These calculated values have been blurred a little, so none is exact

compound & space group & case & theory & remark & result \\
\hline
zinc-blende GaAs & F-43m & In on Ga's site next to a vacancy of As & approximate HSE06 hybrid DFT & - & (+/-) thermodynamic transition level above the valence band edge 0.7 eV \\
BeO & P63mc & Hf migration by the interstitial mechanism, wurtzite, charge +2 & approximate r2SCAN meta-GGA & - & migration energy in the (0 0 1) plane 2.53 eV \\
4H-SiC & - & boron atom occupying a silicon lattice site adjacent to a boron atom occupying a carbon lattice site & approximate HSE06 hybrid DFT & - & binding energy of the complex (energy released on pairing) for neutral defects 1.83 eV \\
bixbyite Sc2O3 & No. 206 & lanthanum diffusing interstitially, q=+3 & approximate r2SCAN meta-GGA & - & energy barrier for three-dimensional migration 3.01 eV \\
Y3Al5O12 & Ia-3d & S migration by the interstitial mechanism, garnet, charge -2 & approximate r2SCAN meta-GGA & r2SCAN's barrier changed by +0.52 eV from the smaller supercell to the larger, so it may not be converged in the cell's size; In r2SCAN a form with the displaced host atom further from the guest, or the host further rearranged, lies up to 0.4 eV below the lowest compact form & E_mig along [1 -1 -1] 2.4 eV \\
β-Ga2O3 & No. 12 & indium atom occupying a gallium lattice site adjacent to a beryllium atom occupying a gallium lattice site & approximate HSE06 hybrid DFT & - & (0/-) thermodynamic transition level above the valence band edge 1.04 eV \\
indium phosphide InP & - & hydrogen in an interstitial position adjacent to a nitrogen atom occupying a phosphorus lattice site & approximate HSE06 hybrid DFT & - & binding energy of the complex (energy released on pairing) for N_P^0 + H_i^+ + e⁻ → (N_P–H_i)^0 1.54 eV \\
aluminum arsenide AlAs & - & aluminum-vacancy-assisted migration of aluminum-site boron, q=-3 & approximate HSE06 hybrid DFT & The lowest form's or the saddle's largest moves, in the smaller cell and then in HSE06, add up to over 0.8 Å, so HSE06's value is less sure & energy barrier for three-dimensional migration 2.75 eV \\
ZrSiO4 & I41/amd & vacancy of Zr next to interstitial H & approximate HSE06 hybrid DFT & - & (-/3-) thermodynamic transition level below the conduction band edge 4.78 eV \\
zinc-blende BAs & No. 216 & carbon diffusing interstitially, q=-2 & approximate r2SCAN meta-GGA & - & migration barrier at least along [0 0 1] 1.79 eV \\
monoclinic HfO2 & No. 14 & lithium in an interstitial position adjacent to a strontium atom occupying a hafnium lattice site & approximate HSE06 hybrid DFT & the host may rearrange around Sr_Hf(0) & binding energy of the complex (energy released on pairing) for neutral defects 4.5 eV \\
Si & - & substitutional indium dopant adjacent to a substitutional gold dopant & approximate HSE06 hybrid DFT & at or just beyond a band edge in HSE06 & (2+/+) thermodynamic transition level above the valence band edge -0.5 eV \\
bulk 2H-WS2 & No. 194 & gallium diffusing interstitially, q=+1 & approximate r2SCAN meta-GGA & r2SCAN's barrier changed by -0.15 eV from the smaller supercell to the larger, so it may not be converged in the cell's size & migration energy in the (0 0 1) plane 1.51 eV \\
α-quartz SiO2 & - & tin atom occupying a silicon lattice site adjacent to a gallium atom occupying a silicon lattice site & approximate HSE06 hybrid DFT & the host may rearrange around Ga_Si–Sn_Si(+1) & (+/0) thermodynamic transition level above the valence band edge 0.38 eV \\
gallium nitride GaN & - & hydrogen in an interstitial position adjacent to a carbon atom occupying a gallium lattice site & approximate HSE06 hybrid DFT & - & (2+/0) thermodynamic transition level above the valence band edge 2.02 eV \\
orthorhombic YF3 & No. 62 & helium diffusing interstitially, q=0 & approximate r2SCAN meta-GGA & - & E_mig along [0 1 0] 0.53 eV \\
zinc oxide ZnO & - & palladium diffusing interstitially, q=0 & approximate r2SCAN meta-GGA & - & energy barrier for three-dimensional migration 0.49 eV \\
h-BN & No. 194 & carbon atom occupying a nitrogen lattice site adjacent to boron on the nitrogen site & approximate HSE06 hybrid DFT & - & (+/0) thermodynamic transition level below the conduction band edge 4.42 eV \\
2H-MoS2 & No. 194 & hydrogen in an interstitial position adjacent to a titanium atom occupying a molybdenum lattice site & approximate HSE06 hybrid DFT & - & binding energy of the complex (energy released on pairing) for Ti_Mo^- + H_i^+ → (Ti_Mo–H_i)^0 0.45 eV \\
cadmium telluride CdTe & - & indium atom occupying a cadmium lattice site adjacent to a chlorine atom occupying a tellurium lattice site & approximate HSE06 hybrid DFT & - & binding energy of the complex (energy released on pairing) for Cl_Te^+ + In_Cd^+ + 2 e⁻ → (Cl_Te–In_Cd)^0 0.61 eV \\
HfZrO4 & Pc & La on Zr's site next to Sc on Hf's site, an ordered alloy & approximate HSE06 hybrid DFT & the host may rearrange around La_Zr–Sc_Hf(+2); the host may rearrange around La_Zr(+2); the host may rearrange around Sc_Hf(+1) & binding energy of the complex (energy released on pairing) for Fermi level at the host's own trapped hole's level 0.71 eV \\
hexagonal La2O3 & No. 164 & cobalt diffusing interstitially, q=+1, unpaired electrons: 2 & approximate r2SCAN meta-GGA & - & migration energy in the (0 0 1) plane 0.81 eV \\
orthorhombic Si2N2O & No. 36 & boron diffusing interstitially, q=+3 & approximate r2SCAN meta-GGA & - & E_mig along [0 0 1] 1.69 eV \\
indium gallium zinc oxide InGaZnO4 & No. 10 & oxygen vacancy adjacent to a nitrogen atom occupying an oxygen lattice site, alloy with ordered site occupancy & approximate HSE06 hybrid DFT & - & binding energy of the complex (energy released on pairing) for neutral defects 1.29 eV \\
α-SnO & No. 129 & yttrium atom occupying a tin lattice site adjacent to a sodium atom occupying a tin lattice site & approximate HSE06 hybrid DFT & - & binding energy of the complex (energy released on pairing) for EF at the VBM 0.42 eV \\
anatase (TiO2) & - & yttrium atom occupying a titanium lattice site adjacent to a magnesium atom occupying a titanium lattice site & approximate HSE06 hybrid DFT & the host may rearrange around Mg_Ti–Y_Ti(0) & binding energy of the complex (energy released on pairing) for neutral defects 0.8 eV \\
Nb & - & niobium-vacancy-assisted migration of niobium-site ruthenium & approximate r2SCAN meta-GGA & - & energy barrier for three-dimensional migration 1.54 eV \\
β-Si3N4 & No. 176 & oxygen atom occupying a nitrogen lattice site adjacent to a hafnium atom occupying a silicon lattice site & approximate HSE06 hybrid DFT & the host may rearrange around Hf_Si–O_N(-1) & (+/-) thermodynamic transition level above the valence band edge 3.57 eV \\
α-Al2O3 & No. 167 & titanium atom occupying an aluminum lattice site adjacent to a lanthanum atom occupying an aluminum lattice site & approximate HSE06 hybrid DFT & - & binding energy of the complex (energy released on pairing) for La_Al^+ + Ti_Al^+ → (La_Al–Ti_Al)^2+ -0.2 eV \\
ZnTe & F-43m & Ni migration by the vacancy mechanism, zinc-blende, on Zn's site, paired with a vacancy of Zn, charge -2, unpaired electrons: 2 & approximate r2SCAN meta-GGA & - & energy barrier for three-dimensional migration 1.39 eV \\
fluorite CaF2 & - & fluorine self-interstitial & approximate HSE06 hybrid DFT & the host may rearrange around F_i(+1) & (+/0) thermodynamic transition level above the valence band edge 0.88 eV \\
cuprite (Cu2O) & - & hydrogen in an interstitial position adjacent to a zinc atom occupying a copper lattice site & approximate HSE06 hybrid DFT & - & (0/-) thermodynamic transition level above the valence band edge 1.31 eV \\